Estimates only: a machine-learned model predicted what each named method would give, and no value below is a calculation or measurement. Some random noise has been added.

[estimated r2SCAN+rVV10] The interfacial work of separation (both surfaces relaxed, impurity retained by the one that binds it more strongly) for the interface between Ni(001) and MgO(001) (rock salt structure) containing Cl at 13.9 atoms per nm² (remark: this method failed a lab check: a work of adhesion's change between two substrates) is 0.81 J/m².
Estimated r2SCAN predicts the film-substrate work of separation (including relaxation, with the impurity remaining on the surface where it is more stable) for Ir(111) on B-ended aluminium diboride-type VB2(0001) with 1.3e15 C atoms per square centimetre where the two meet (remark: not checked against measurements) to be 2.51 J/m2.
Q: What is the estimated r2SCAN interfacial work of separation (both surfaces relaxed, impurity retained by the one that binds it more strongly) for an interface holding O at 9.0 atoms per nm² between Mo(110) and MnP-type PtSi(111) (remark: not checked against measurements)? A: 1.8 J/m².
In this work, the work of separation (relaxed separated slabs minus the joined interface, per unit area, with the impurity on its preferred side) for the Zn(0001)/molybdenum disilicide-type MoSi2(110) stack with C at 1/3 monolayer coverage between the layers (remark: not checked against measurements) at the estimated r2SCAN level is about 1.33 J/m2.
With estimated r2SCAN, the impurity-modified work of separation for Sn(100) on tugarinovite-type MoO2(010) with a sheet density of 8.4e14 P atoms per cm² where the two meet (remark: not checked against measurements) is 0.0 J/m².
The short answer is that the estimated r2SCAN+rVV10 relaxed separation work for the TiN(001)/Mo-ended Mo3Si(110) (A15 structure) junction incorporating P impurities at 1.1e15 cm⁻² (remark: this method has passed no lab check, and failed one on pairs that react) is 1.03 J/m².
The predicted relaxed work of separation for Pt(001)/Y2Si2O7(110) (thortveitite structure) with O at an areal density of 13.9 nm^-2 between film and substrate (remark: not checked against measurements), using estimated r2SCAN, is 0.6 J/m2.
Estimated r2SCAN+rVV10 puts the relaxed interfacial work of separation for a layer of TiN(001) on a substrate of WSi2(001) (molybdenum disilicide structure) with 1/2 ML of Cl sandwiched between them (remark: this method has passed no lab check, and failed one on pairs that react) at 2.8 J/m².
As for In(101) bonded to scheelite-type BaWO4(001) with 1.10 ML of B in between (remark: not checked against measurements), the relaxed work of separation (impurity left on the energetically preferred surface) with estimated r2SCAN comes out at about 0.4 J/m².
For Au(111) on C49-type TiSi2(001) with H at a dose of 6.7e14 cm^-2 where the two meet (remark: not checked against measurements), the estimated r2SCAN work of separation (relaxed, with the impurity staying on whichever surface gives the lower energy) is 1.3 J/m2.
Density functional theory with estimated r2SCAN puts the relaxed separation energy per unit area for K(110)/Si-ended La2SiO5(010) (X1 oxyorthosilicate structure) with 9.7e14 Cl atoms per square centimetre between film and substrate (remark: not checked against measurements) at 0.6 J/m2.
With estimated r2SCAN+rVV10, the relaxed work of separation (cost per unit area of detaching the film, with the impurity on the more favourable face) for Au(111) on VC(001) (rock salt structure) with O at 0.58 monolayer coverage trapped beneath the film (remark: this method has passed no lab check, and failed one on pairs that react) is 0.3 J/m².
As for the Re(0001)-on-rutile-type SnO2(101) interface carrying 12.9 N atoms per square nanometre (remark: this method failed a lab check: a work of adhesion's change between two substrates), the relaxed work of adhesion with estimated r2SCAN+rVV10 comes out at 1.0 J/m².
Method: estimated r2SCAN+rVV10; property: interfacial work of separation (both surfaces relaxed, impurity retained by the one that binds it more strongly); structure: the Al3Sc(111)/NbB(010) (CrB structure) stack with 8.0e14 atoms/cm² of C between the layers (remark: this method has passed no lab check, and failed one on pairs that react); value: about 2.9 J/m².
